Estimated by a model fitted to DFT

{"compound": "film of hexagonal WN(10-10) on hexagonal Ti2AlC(0001)", "method": "ML-predicted r²SCAN+rVV10", "interfacial work of separation [J/m²]": 4.6}
{"compound": "WB(110)/La(111) interface", "method": "ML-predicted r²SCAN+rVV10", "remark": "this method has passed no lab check, and failed one on pairs that react", "interfacial work of separation [J/m²]": 3.1}